Machine-learning estimates, not calculations

The -1 state of the interstitial Cl atom in germanium was studied in ML-estimated HSE06, where its migration enthalpy equals 1.21 eV.

Within surrogate r2SCAN, interstitial Ar in charge state 0 in YOF in R-3m (rhombohedral) is found to have a migration barrier of 1.41 eV.

Co in interstitial configuration, q = -1 in zinc-blende ZnSe was studied in estimated r2SCAN, where its long-range migration barrier equals 0.59 eV.

Within ML-estimated HSE06, mobile interstitial Pt with charge 0 in MgO (rock-salt) is found to have an activation energy for migration of 0.89 eV.

Within estimated r2SCAN, the +2 state of Be_B–V_B pair in zinc-blende BAs is found to have a rate-limiting migration barrier of 3.07 eV.

Within ML-HSE06, interstitial cobalt diffusion in ZrO2 in P42/nmc (tetragonal, charge +1) is found to have an energy barrier for diffusion (excluding formation) of 1.9 eV.

Within ML-estimated HSE06, Br_i(+1) in zinc-blende ZnS is found to have a long-range migration barrier of 0.73 eV.

The Si interstitial with charge +2 in ZnO (wurtzite) was studied in ML-predicted r2SCAN, where its migration enthalpy equals 1 eV.

Interstitially diffusing As with charge +1 in diamond was studied in estimated r2SCAN, where its activation energy for migration equals 4.19 eV.

The interstitial I atom, q = -1 in bixbyite In2O3 was studied in ML-estimated HSE06, where its migration barrier equals 1.65 eV.

Within ML-r2SCAN, mobile interstitial Nb [+5] in GeO2 in P3121 (α-quartz) is found to have a migration energy of 1.43 eV.

Within ML-estimated HSE06, vacancy-mediated Te_O (V_O partner), q = +2 in garnet Y3Al5O12 is found to have a migration barrier of 2.57 eV.

Within ML-predicted r2SCAN, Cl on O moving with a neighbouring V_O, q = +3 in BeO (wurtzite) is found to have an activation energy for migration of 3.57 eV.

Within estimated r2SCAN, interstitially diffusing Ni in charge state +1 in Si in Fd-3m (diamond-cubic) is found to have a migration enthalpy of 0.18 eV.

Within ML-predicted HSE06, Co on interstitial sites carrying total charge +2 in α-Al2O3 is found to have a rate-limiting migration barrier of 3.15 eV.

Mn_i in charge state 0 in ZnTe in F-43m (zinc-blende) was studied in ML-predicted HSE06, where its migration barrier equals 0.46 eV.